formula	theory	remark	work of separation [J/m²]
bilayer of LiAlP2S6	ML-r2SCAN+rVV10	this method failed a lab check	0.230